These calculated values have been blurred a little, so none is exact

monoclinic hafnium dioxide, Ru_i diffusion, q=+1, unpaired electrons: 1 by approximate DFT (r2SCAN) → migration energy in the (1 0 0) plane 3.12 eV
zinc(II) selenide (ZnSe), Si_i diffusion, q=+2 by approximate DFT (r2SCAN) → barrier to long-range migration in three dimensions 0.28 eV
gallium(III) arsenide (GaAs), K_i diffusion, q=+1 by approximate DFT (r2SCAN) → barrier to long-range migration in three dimensions 1.26 eV
aluminium arsenide (AlAs), Co_i diffusion, q=+1, unpaired electrons: 2 by approximate DFT (r2SCAN) → barrier to long-range migration in three dimensions 0.72 eV
bixbyite indium sesquioxide, Mg_i diffusion, q=+2 by approximate DFT (r2SCAN) → barrier to long-range migration in three dimensions 0.92 eV
CdTe (F-43m), Zn migration by the interstitial mechanism, zinc-blende, charge +2 by approximate DFT (r2SCAN) → barrier to long-range migration in three dimensions 0.97 eV
Al2O3 (R-3c), Li migration by the interstitial mechanism, corundum, charge +1 by approximate DFT (r2SCAN) → migration energy in the (0 0 1) plane 2.46 eV
bulk 2H-tungsten disulphide, Mn_i diffusion, q=0, unpaired electrons: 3 by approximate DFT (r2SCAN) (remark: In r2SCAN, at the highest saddle, 1.0 electrons are in levels that lie above the host's conduction edge or under 0.15 eV below it, so they may be the host's, and the defect may not hold this charge there) → migration energy in the (0 0 1) plane 0.15 eV
gallium(III) nitride (GaN), Pd_i diffusion, q=0 by approximate DFT (r2SCAN) → migration energy in the (0 0 1) plane 1.16 eV
C54 titanium disilicide, O_i diffusion by approximate DFT (r2SCAN) → barrier to migration in the [1 0 0] direction 1.15 eV
zinc telluride (ZnTe), O_i diffusion, q=0 by approximate DFT (r2SCAN) → barrier to long-range migration in three dimensions 1.13 eV
monoclinic zirconium oxide, vacancy-mediated Hf diffusion on the Zr sublattice, q=-4 by approximate DFT (r2SCAN) → barrier to migration in the [0 0 1] direction 2.82 eV
α-quartz silicon dioxide, Sb_i diffusion, q=+3 by approximate DFT (r2SCAN) (remark: The lowest form's or the saddle's largest moves, in the smaller cell and then in HSE06, add up to over 0.8 Å, so HSE06's value is less sure) → barrier to migration in the [0 0 1] direction 0.65 eV
zinc-blende boron monoarsenide, Mo_i diffusion, q=0 by approximate DFT (r2SCAN) (remark: In r2SCAN the search met a form with two or more host atoms on other elements' sites, 2.7 eV under the path's top) → barrier to long-range migration in three dimensions 3.77 eV
SrTiO3 (I4/mcm), Ag migration by the interstitial mechanism, tetragonal, charge +1 by approximate DFT (r2SCAN) → barrier to long-range migration in three dimensions 1.4 eV
magnesia (MgO), Zr_i diffusion, q=+4 by approximate DFT (r2SCAN) (remark: 1 of the search's elastic bands or relaxations gave no result, which could hide a lower path; r2SCAN's barrier changed by -0.43 eV from the smaller supercell to the larger, so it may not be converged in the cell's size) → barrier to long-range migration in three dimensions 4.15 eV